Estimates for ideal, clean interfaces

{"formula": "BaNb₄O₆ (001) [P4/mmm] deposited on Pd₃Sn (110) [Pm3̄m]", "xc": "ML-estimated r²SCAN+rVV10", "work of separation W_sep [J m-2]": 1.63}